Estimates, from a fitted model

# ML-estimated atomic volume [Å³]; ML-estimated formation enthalpy [eV/atom]; ML-estimated Young's modulus [gigapascals]
Ge1 Sc2 20.4 -0.88 143
Fe0.5Sr0.5Te0.475Ti0.525O3 13.07 -2.38 119
As1 Cl1 Cu6 S5 17.62 -0.30 67
Fe4.7Mg0.11Ga0.11Si3O12 10.59 -2.31 161
As4 Mn5 Na2 20.1 -0.46 59
N28 Na5 O22 V3 13.46 -0.41 24.6
CsZrRbH6O6 [P31c] 12.83 -1.80 36.6
Li9 Mn3 Pr2 Sb7 [No. 174] 21.7 -0.70 69
B5 O10 Tm1 Zn1 8.90 -2.84 236
B1 Co3 Mn1 O7 9.76 -1.76 153
Al0.89In0.11N 10.94 -1.45 284
Ag1 Cl1 Mo2 S8 Ti1 21.6 -0.78 42.4
O1 Sc3 17.59 -1.65 128
TlScF4 15.86 -3.42 62
Ca1 F1 Li1 Nb2 Se6 22.0 -1.43 60
Cl6 Co1 H12 O6 Pt1 12.71 -0.93 26.6
Gd3 N1 O1 S2 19.60 -2.63 113
FeGa2H16C4S4N4 10.87 -0.29 25.9
Li2 N2 9.28 -0.33 91
Ba1 O9 Rb2 Ta3 14.49 -3.04 190
H10 N2 O7 S1 8.90 -0.89 21.4
Mg3Si3Ga2O12 9.68 -2.97 216
B4 Cl2 Fe1 H10 N2 10.11 -0.48 27.8
CoNiTa 12.86 -0.26 276
Br4 O16 P2 Ta1 15.49 -0.97 40.0
Ce2 Li9 Mn3 P7 16.78 -0.93 92
F1 Ge4 In1 K2 O10 14.70 -2.10 83
Na2 O12 P2 S3 13.32 -1.90 42.1
Mg3H4.2K9.8S3N2O16 14.42 -1.87 46.0
P5 Pd5 S4 17.51 -0.50 98
TaTl3Se4 [I-43m] 30.3 -0.59 19.3
Rb2Cu3Si5O14 [P-1] 14.18 -2.47 68